## NpSc2Li3Te6 in C2/m, monoclinic
ML-r2SCAN results
hole mass: 1.14 m_e